Surrogate-model predictions

[ML-estimated r²SCAN+rVV10] R-3m LiPb(01-12) on P-6m2 MoP(0001): work of separation = 2.54 J/m²
[ML-estimated r²SCAN+rVV10] cubic ErMg(111)/trigonal Ta2N(0001) junction: work of separation = 3.93 J/m²